Rough figures, taken from calculations and perturbed at random.

What does approximate r²SCAN (VASP, relaxed, cells: 2) give for the dopant segregation energy referenced to the bulk of wide model 7 of the a-Ti0.50(Si,Ge)0.50/Si0.5Ge0.5 interface with Ga_Ge in plane 3 (site 5, first shell of 2 Ge and 2 Si)? -0.1 eV.
The CBM of In0.5Al0.5P relative to In0.5Ga0.5P for the In0.5Al0.5P/In0.5Ga0.5P(001) interface, according to approximate HSE06 hybrid DFT, is 0.3 eV.
With approximate r2SCAN meta-GGA, the highest saddle-point energy for solute jumps for Ga migration by the vacancy mechanism in Ti (P63/mmc, hcp, on Ti's site, paired with a vacancy of Ti) is about 0.44 eV.
Next is a cadmium divacancy in zincblende cadmium telluride (remark: v_Cd–v_Cd(0) can rearrange into a lower defect; the host may rearrange around v_Cd–v_Cd(0); v_Cd–v_Cd can rearrange into a lower defect), where approximate HSE06 hybrid DFT puts the pairing energy for V_Cd× + V_Cd× ⇌ (V_Cd-V_Cd)× (isolated defects minus complex) at about 1.18 eV.
Note on MoTeSe/GeSe bilayer (remark: this method failed a lab check: barrier for holes): VBM of GeSe relative to MoTeSe with approximate r²SCAN+rVV10 with HSE06 band edges is about 0.93 eV.
Approximate r²SCAN+rVV10 puts the unrelaxed work of adhesion for Ti(11-20)/1L-h-BN at about 1.48 J m⁻².
Result for interfacial P-site O in the In0.5Al0.5P/In0.5Ga0.5P(001) heterostructure (incorporated dose: 1.55x10^14 at/cm2), approximate HSE06 hybrid DFT level, partition energy E_part (in In0.5Al0.5P − in In0.5Ga0.5P): about -0.79 eV.
For WSSe/MoS2 bilayer (remark: this method failed a lab check: barrier for holes), approximate r²SCAN+rVV10 with HSE06 band edges gives the VBM of MoS2 relative to WSSe as about -0.7 eV.
[approximate HSE06 hybrid DFT] The E(0/-) - E_VBM for Mg substituting for Hf paired with Ta substituting for Hf in HZO (Pc, ordered mixed crystal) is 0.44 eV.
What does approximate r²SCAN+rVV10 give for the work of separation of orthorhombic Ag2BaSnS4(001)/hexagonal CdS(11-20)? 0.94 J m⁻².
Question: For interstitial H at the AlN/GaN(0001) interface (incorporated dose: 2.85x10^14 at/cm2), what is the E(solute at interface) − E(solute in bulk GaN) in approximate r2SCAN meta-GGA? Answer: -0.1 eV.
We consider PtO2/HfNCl bilayer (remark: this method failed a lab check: barrier for holes), for which the approximate r²SCAN+rVV10 with HSE06 band edges VBM of HfNCl relative to PtO2 is 0.86 eV.
Evaluating the metastable E_CBM - E(-/2-) for Al on Si's site next to F on O's site in Si2N2O (Cmc21) with approximate HSE06 hybrid DFT gives 2.6 eV.
As for vacancy-mediated Mg diffusion on the In sublattice in indium oxide (Ia-3, bixbyite, 4- charge state) (remark: The guest and the vacancy have formal charges of one sign, so they may repel, and be kept together only by the definition), the 3D migration energy barrier E_m with approximate r2SCAN meta-GGA comes out at about 2.23 eV.
